Estimated by a model fitted to DFT

Within ML-r2SCAN+rVV10, TiAl (101)/MnP-structured PdSi (011) (remark: this method has passed no lab check, and failed one on pairs that react) is found to have a W_sep of 2.96 J/m².
the cubic CoAl (110)/cubic Si (110) interface was studied in ML-r2SCAN+rVV10 (remark: this method failed a lab check: work of separation), where its W_sep equals 3.31 J/m².
the hexagonal NbB2 (10-11)/hexagonal Ru (0001) interface was studied in ML-r2SCAN+rVV10, where its W_sep equals 4.22 J/m².
Within ML-r2SCAN+rVV10, the hexagonal Hf5Ge3 (10-10)/tetragonal NbIr (100) interface is found to have a W_sep of 5.21 J/m².
the hexagonal Ti3Al (0001)/hexagonal Hf (0001) interface was studied in ML-r2SCAN+rVV10, where its W_sep equals 4.09 J/m².
Within ML-r2SCAN+rVV10, the tetragonal TaTe4 (100)/tetragonal LaOBr (001) interface (remark: this method failed a lab check: work of separation) is found to have a W_sep of 0.19 J/m².
P-62m Pd2Si(11-21) on Pm-3m NdCd(111) was studied in ML-r2SCAN+rVV10, where its W_sep equals 2.61 J/m².
the cubic AcH2 (110)/cubic Fe3Al (110) interface was studied in ML-r2SCAN+rVV10, where its W_sep equals 1.64 J/m².
Within ML-r2SCAN+rVV10, Pd (111)/Mn5Si3-structured Ti5Si3 (10−10) (remark: this method has passed no lab check, and failed one on pairs that react) is found to have a W_sep of 4.81 J/m².
Within ML-r2SCAN+rVV10, the orthorhombic AlInN2 (100) [wurtzite (11-20)]/cubic NaCl (110) interface is found to have a W_sep of 0.79 J/m².
the orthorhombic LaRh (010)/tetragonal CuInTe2 (103) interface was studied in ML-r2SCAN+rVV10 (remark: this method failed a lab check: work of separation), where its W_sep equals 1.41 J/m².
Pm-3m FeNi3(111) on I41/amd Sn(100) was studied in ML-r2SCAN+rVV10, where its W_sep equals 2.75 J/m².
Within ML-r2SCAN+rVV10, the orthorhombic ZrPtGe (101)/orthorhombic Cu3Ge (001) interface is found to have a W_sep of 2.54 J/m².
the cubic La (100)/trigonal Ta2C (0001) interface was studied in ML-r2SCAN+rVV10, where its W_sep equals 2.89 J/m².
Nb (110)/scheelite-structured PbWO4 (101) was studied in ML-r2SCAN+rVV10 (remark: this method failed a lab check: a work of adhesion's change between two substrates), where its W_sep equals 1.14 J/m².
the rhombohedral CuRhO2 (10-14)/cubic Ca3SnO (110) interface was studied in ML-r2SCAN+rVV10, where its W_sep equals 3.01 J/m².
P42/mnm MoO2(001) on P63/mmc Mg(10-11) was studied in ML-r2SCAN+rVV10, where its W_sep equals 2.25 J/m².
Within ML-r2SCAN+rVV10, the tetragonal NbP (001)/orthorhombic NbB (010) interface is found to have a W_sep of 4.08 J/m².
the orthorhombic Pd3Te2 (010)/monoclinic CuAl (001) interface was studied in ML-r2SCAN+rVV10, where its W_sep equals 2.52 J/m².
Within ML-r2SCAN+rVV10, the hexagonal Ti3Al (0001)/hexagonal YB2 (10-10) interface is found to have a W_sep of 5.09 J/m².
Within ML-r2SCAN+rVV10, Pm-3m TiIr3(100) on P63/m Nb3Te4(10-10) is found to have a W_sep of 2.55 J/m².
the monoclinic SrGa4O7 (100)/trigonal Te (10-10) interface was studied in ML-r2SCAN+rVV10, where its W_sep equals 0.44 J/m².
Within ML-r2SCAN+rVV10, the orthorhombic NiSi (001)/tetragonal TaAs (101) interface is found to have a W_sep of 3.11 J/m².
the trigonal SrSb2O6 (11-20)/trigonal Sm2O2S (0001) interface was studied in ML-r2SCAN+rVV10, where its W_sep equals 1.63 J/m².
the TiSi2 (021) (Cmcm)/cubic Pd (111) interface was studied in ML-r2SCAN+rVV10, where its W_sep equals 4.33 J/m².
the cubic LaZn (110)/tetragonal CdSnAs2 (110) interface was studied in ML-r2SCAN+rVV10 (remark: this method failed a lab check: work of separation), where its W_sep equals 1.81 J/m².
the cubic AlP (110)/cubic ScN (100) interface was studied in ML-r2SCAN+rVV10, where its W_sep equals 0.76 J/m².
Within ML-r2SCAN+rVV10, the orthorhombic SrRuO3 (010)/cubic NaCl (100) interface (remark: this method failed a lab check: work of separation) is found to have a W_sep of 1.42 J/m².
Within ML-r2SCAN+rVV10, the hexagonal NiSb (0001)/cubic HfB12 (111) interface is found to have a W_sep of 3.92 J/m².
Within ML-r2SCAN+rVV10, the hexagonal Ru2B3 (10-10)/cubic RuAl (110) interface is found to have a W_sep of 4.97 J/m².
Within ML-r2SCAN+rVV10, the tetragonal Bi2OS2 (001)/tetragonal SrTiN2 (001) interface is found to have a W_sep of 0.87 J/m².
the cubic HoTe (100)/orthorhombic Sr3As4 (110) interface was studied in ML-r2SCAN+rVV10 (remark: this method failed a lab check: work of separation), where its W_sep equals 0.89 J/m².